Estimated by a model fitted to DFT

formula & symmetry & case & theory & migration barrier [eV] \\
\hline
wurtzite gallium nitride & P63mc, no. 186 & Cr_i diffusion, q=+1 & ML-predicted HSE06 & 1.41 \\
wurtzite aluminum nitride & P63mc, no. 186 & Mn_i diffusion, q=+1 & ML-HSE06 & 2.53 \\
zinc-blende aluminum arsenide & F-43m, no. 216 & Co_i diffusion, q=+1 & ML-r²SCAN & 0.64 \\
rhombohedral lithium tantalate & R3c, no. 161 & As_i diffusion, q=+3 & surrogate r²SCAN & 1.75 \\
zinc-blende ZnTe & F-43m, no. 216 & Ga_i diffusion, q=0 & ML-estimated HSE06 & 0.99 \\
diamond-cubic carbon & Fd-3m, no. 227 & C-vacancy-assisted migration of C-site As, q=0 & estimated r²SCAN & 8.5 \\
hexagonal lanthanum oxide & P-3m1, no. 164 & Te_i diffusion, q=+6 & surrogate r²SCAN & 2.25 \\
diamond-cubic germanium & Fd-3m, no. 227 & Au_i diffusion, q=+1 & surrogate HSE06 & 0.18 \\